Machine-learning estimates for materials that may not exist

According to ML-r²SCAN+rVV10, an orthorhombic Rb2PtS2(011)/tetragonal SnO2(100) stack (remark: this method failed a lab check) has a work of separation W_sep of 0.6 J/m².

At the ML-r2SCAN level, amorphous Al69Zr20Cu11 oxide (remark: a learned potential made the glass) shows a static k value of 12.

At the ML-r2SCAN level, Ca2BiTaO6 (010) (P-1, triclinic) (from the bulk band edges) shows a VBM depth below vacuum of 5.3 eV.

At the ML-r²SCAN+rVV10 with HSE06 band edges level, the ML WSSe (S side down)/TiC(100) interface (remark: this method failed a lab check) shows an electron Schottky barrier of 0.6 eV.

According to ML-r²SCAN+rVV10, Pt(111) on BN(110) (zinc blende structure) (remark: this method failed a lab check) has a work of separation W_sep of 1.7 J/m².

According to ML-DD-RSH-CAM, a Se monovacancy in lithium selenide (Fm-3m, cubic) (remark: further charges may be stable) has a donor level (+/0) above E_v of 3.0 eV.

At the ML model of the study of a defect (r²SCAN+rVV10, against HSE06's band edges) level, F on the Te site in As2Te2Se (R-3m, rhombohedral) (remark: further charges may be stable) shows an E_form (mid-gap Fermi level, growth conditions favoring the defect) of 1.0 eV.

At the ML-HSE06 level, Al on the Sn site in zinc metastannate (R3c, rhombohedral) (remark: further charges may be stable) shows an acceptor level (0/-) above E_v of 0.7 eV.

According to ML-r²SCAN+rVV10, AgAlTeS (Cc) has an estimated energy band gap of 1.9 eV.

According to ML-r2SCAN, SnZrTeO6 (P-3) has an effective hole mass of 1.2 m₀.

According to ML-r²SCAN with hybrid band edges, a-Zr0.9Ga0.1O1.95 on a Si substrate (remark: a learned potential made the glass; this method failed a lab check) has an electron barrier height of 1.1 eV.

According to an ML model of the study of adsorption in HSE06+D4 (starting from r²SCAN+rVV10's structures), Zr3RhPt2Zn3 (11-21) (P-62m, hexagonal) has a HSE06+D4 adsorption energy of oxygen of -2.1 eV.

At the ML-r²SCAN on a learned potential's paths level, interstitial Nd (Nd(i)) diffusion in neodymium disilicate (P21/c, monoclinic) (ion charge: 3, path: the easiest) shows an activation barrier for hopping of 1.7 eV.

According to ML-r2SCAN, SrNbIr2Rh (R-3m, rhombohedral) has an incompressibility of 163 GPa.

According to ML-r²SCAN+rVV10 with HSE06 band edges, an orthorhombic CsS(011)/triclinic Ca2V2O7(001) stack has a ΔE_v (CsS relative to Ca2V2O7) of 3.1 eV.

At the ML-r2SCAN level, CrRh2O6 (113) (P42/mnm, tetragonal) shows a specific surface energy of 1.6 J/m².